Machine-learning estimates, not calculations

- 4H-silicon carbide, vanadium interstitial neighboring interstitial C: estimated hybrid DFT (HSE06) (remark: shallow levels aren't counted) E(+2/+1) - E_VBM 0.73 eV
- monoclinic HfO2 (P21/c), W on Hf's site next to interstitial Cr: ML-hybrid DFT (HSE06) (remark: shallow levels aren't counted) E(+4/+3) - E_VBM 2.25 eV